# Properties predicted by machine learning for real and hypothetical materials

According to ML-r²SCAN, Os in the Mo matrix (T = 600 K) has a Gibbs energy of GB segregation of -0.90 eV.

According to ML-r²SCAN, Zn in W at 550 K has a Gibbs energy of GB segregation of -0.92 eV.